Neural-network predictions for possibly hypothetical materials (not simulated directly):

At the ML-r2SCAN+U level, Ag₆Tl₄O₅ in Amm2 shows a bulk modulus of 42.5 GPa.
According to ML-r2SCAN+rVV10, the 1L palladium disulfide/nickel monoaluminide (110) interface has a unrelaxed work of separation of 1.73 J/m².